Surrogate-model predictions for possibly hypothetical materials

When the (1 0 5) facet of tetragonal PtWS4 (I41md) is calculated with ML-r²SCAN+U+rVV10, the ionization potential is 5.65 eV.